Machine-learning estimates, not calculations

When tetragonal Ti₄O₅(001)/cubic ScPdSb(110) is calculated with ML-r²SCAN+rVV10 (remark: this method failed a lab check: work of separation), the work of separation is 1.79 J/m². When rhombohedral B₁₃C₂(0001)/hexagonal TaSi₂(0001) is calculated with ML-r²SCAN+rVV10, the work of separation is 3.55 J/m². We ran ML-r²SCAN+rVV10 on tetragonal Ba₂Nb₅O₉(001)/spinel ZnRh₂O₄(100) (remark: this method failed a lab check: work of separation) and found that its work of separation is 3.16 J/m². When B2 ErMg(111)/hexagonal Ti(101̄1) is calculated with ML-r²SCAN+rVV10, the work of separation is 2.84 J/m². We ran ML-r²SCAN+rVV10 on Fd-3m ZnAl2O4(110) on F-43m ScAuSn(110) and found that its work of separation is 1.54 J/m². When hexagonal ZrB₂(0001)/orthorhombic IrSi(101) is calculated with ML-r²SCAN+rVV10, the work of separation is 4.87 J/m². When Cu(001) on GaN(11−20) (wurtzite structure) is calculated with ML-r²SCAN+rVV10 (remark: this method failed its lab check), the work of separation is 1.87 J/m². When cubic GaAs(100)/cubic CeO₂(110) is calculated with ML-r²SCAN+rVV10, the work of separation is 1.45 J/m². When P-3m1 Ti2O(0001) on P4/nmm CaHBr(001) is calculated with ML-r²SCAN+rVV10 (remark: this method failed a lab check: work of separation), the work of separation is 0.43 J/m². When hexagonal Ru(101̄1)/hexagonal NbAu₂(101̄1) is calculated with ML-r²SCAN+rVV10, the work of separation is 4.58 J/m². When hexagonal Cd(101̄1)/tetragonal W₅Si₃(100) is calculated with ML-r²SCAN+rVV10, the work of separation is 2.11 J/m². When tetragonal MoSi₂(101)/hexagonal GaN(0001)B is calculated with ML-r²SCAN+rVV10 (remark: this method failed a lab check: work of separation), the work of separation is 2.15 J/m². We ran ML-r²SCAN+rVV10 on I4/mmm HfH2(101) on Pm-3m ScPd3(100) and found that its work of separation is 3.19 J/m². We ran ML-r²SCAN+rVV10 on Pm-3m CoGa(110) on I4/mmm La2BiO2(103) and found that its work of separation is 1.34 J/m². When orthorhombic Nb₅B₆(010)/cubic KBr(100) is calculated with ML-r²SCAN+rVV10 (remark: this method failed a lab check: work of separation), the work of separation is 0.52 J/m². When cubic LaMg₂(100)/cubic Cs₂GeF₆(110) is calculated with ML-r²SCAN+rVV10 (remark: this method failed a lab check: work of separation), the work of separation is 0.59 J/m².